# Estimates from a network trained on simulations for known or invented materials

We ran ML-r²SCAN on a learned potential's paths on interstitial Si diffusion in Si$_5$O$_4$N$_4$ (Pca2$_1$) (ion charge: 2, path: the easiest) and found that its migration barrier is 1.73 eV.
We ran ML-r²SCAN on a learned potential's paths on vacancy-mediated O self-diffusion in La$_4$Ti$_4$Se$_4$O$_{21}$ (C2/m) (ion charge: -2, path: the easiest) and found that its migration barrier is 0.66 eV.
When interstitial Be diffusion in Be$_{26}$PdS$_{27}$ (F$\bar{4}$3m) (path: the easiest) is calculated with ML-r²SCAN on a learned potential's paths, the migration barrier is 0.79 eV.
We ran ML-r²SCAN on a learned potential's paths on interstitial Ir diffusion in ScTiIrO$_6$ (P$\bar{3}$1c) (path: the easiest) and found that its migration barrier is 1.42 eV.
We ran ML-r²SCAN on a learned potential's paths on vacancy-mediated Sn self-diffusion in IrSn$_4$ (Ccce) (path: the easiest) and found that its migration barrier is 0.66 eV.
When Na migration by the interstitial mechanism in Na3Si (Pm-3n) (path: the easiest) is calculated with ML-r²SCAN on a learned potential's paths, the migration barrier is 0.01 eV.
When interstitial Au diffusion in Au$_2$MgGeS$_4$ (P4$_2$) (ion charge: 1, path: the easiest) is calculated with ML-HSE06 on a learned potential's paths, the migration barrier is 0.35 eV.
We ran ML-r²SCAN on a learned potential's paths on vacancy-mediated Ca self-diffusion in SrCa$_3$Nb$_2$Al$_2$O$_{12}$ (Fm$\bar{3}$m) (ion charge: 2, path: the easiest) and found that its migration barrier is 3.22 eV.
We ran ML-HSE06 on a learned potential's paths on F migration by the vacancy mechanism in HgHfF6 (R-3) (charge: -1, path: the easiest) and found that its migration barrier is 0.39 eV.
When interstitial Ag diffusion in Ag$_2$CdTiS$_4$ (Pmn2$_1$) (ion charge: 1, path: the easiest) is calculated with ML-HSE06 on a learned potential's paths, the migration barrier is 0.14 eV.
When vacancy-mediated Sr self-diffusion in SrMo(PSe$_4$)$_2$ (P$\bar{1}$) (ion charge: 2, path: the easiest) is calculated with ML-r²SCAN+U on a learned potential's paths, the migration barrier is 1.17 eV.
We ran ML-r²SCAN on a learned potential's paths on vacancy-mediated Cu self-diffusion in Cu$_2$(NbO$_4$)F (C2/c) (ion charge: 2, path: the easiest) and found that its migration barrier is 0.91 eV.